* tetragonal LaTi3SiNO8 [I-42m]: ML-DFT-r2SCAN r2SCAN electronic dielectric constant 5.3
* La3AsS3 [Pmn21]: ML-r2SCAN and r2SCAN+rVV10 optical permittivity ε_opt 9
* monoclinic La2Ce2Al8Si2O23 [P2_1/m]: ML-r2SCANh optical permittivity ε_opt 3.6
* triclinic Mg11Cu2ReNi12O28 [P-1]: ML-DFT-HSE06 optical permittivity ε_opt 4.3
* triclinic Sc2Sn2TeF13 [P-1]: ML-DFT-r2SCAN r2SCAN electronic dielectric constant 2.8
* α-Bi2Ti4O11: ML-DFT-r2SCAN r2SCAN electronic dielectric constant 6.0
* SrCaO2 [I41/amd]: ML-PBEsol+U optical permittivity ε_opt 3.8
* TaAsO4 [P21/c]: ML-DFT-HSE06 optical permittivity ε_opt 4.2
* Sr6Ta2Pd3Pt3O23 [R-3]: ML-DFT-r2SCAN r2SCAN electronic dielectric constant 6.8
* orthorhombic Sb6O7(SO4)2 [Ccc2]: ML-DFT-r2SCAN optical permittivity ε_opt 4.0
* monoclinic SnSb2O7 [C2/c]: ML-DFT-r2SCAN r2SCAN electronic dielectric constant 4.3
* rhombohedral K3La3CeS8 [R-3m]: ML-DFT-r2SCAN optical permittivity ε_opt 4.5
* orthorhombic YOS [Cmce]: ML-DFT-r2SCAN r2SCAN electronic dielectric constant 5.6
* tetragonal PrAsO4 [I4_1/amd]: ML-DFT-r2SCAN r2SCAN electronic dielectric constant 3.3
* Li6Pu2O7 [P-1]: ML-DFT-r2SCAN optical permittivity ε_opt 4.0
* monoclinic Pb3Se4 [P2_1]: ML-r2SCAN and r2SCAN+rVV10 optical permittivity ε_opt 13
* monoclinic RaSc2F8 [C2/m]: ML-DFT-r2SCAN r2SCAN electronic dielectric constant 2.7
* triclinic CaB2TeO6 [P1]: ML-DFT-r2SCAN r2SCAN electronic dielectric constant 3.5
* CaLu2HfSeS5 [P1]: ML-DFT-r2SCAN r2SCAN electronic dielectric constant 6.0
* tetragonal AgMgInSe3 [I-42d]: ML-r2SCAN and r2SCAN+rVV10 optical permittivity ε_opt 6.2
* monoclinic Mg5SeS4 [C2/m]: ML-DFT-HSE06 optical permittivity ε_opt 5.1
* cubic AlSCl [P2_13]: ML-DFT-r2SCAN r2SCAN electronic dielectric constant 3.1
* monoclinic CrNi6MoO12 [C2]: ML-r2SCAN+U and HSE06 optical permittivity ε_opt 5.6
* orthorhombic Rb2Te2 [Pbam]: ML-DFT-HSE06 optical permittivity ε_opt 5.0